56TeO2-44GeO2 glass (mol%) by ML-r²SCAN+rVV10 (remark: a learned potential made the glass) -> density 5.0 g/cm3
amorphous Ba57Ti43 oxide by ML-r²SCAN+rVV10 (remark: a learned potential made the glass) -> density 4.8 g/cm3